Estimates, from a fitted model

# ML-estimated thermal conductivity κ [W/(m K)]
lithium copper niobium sulfide Li<sub>0.291</sub>Cu<sub>0.009</sub>NbS<sub>2</sub> is 2.3
In2Gd3 is 4.0
Cd<sub>2</sub>Ge<sub>0.07</sub>Si<sub>0.93</sub> is 3.9
Mg<sub>6</sub>SiO<sub>8</sub> is 10
gallium(III) hydride (P2<sub>1</sub>/c, #14) is 5.4
Cu<sub>0.88</sub>Ag<sub>0.1</sub>In<sub>0.7</sub>Ga<sub>0.3</sub>Te<sub>2</sub> is 2.2
Sr2NdSb2 (P-3m1) is 3.7
LaAl2SbN2O4 is 3.4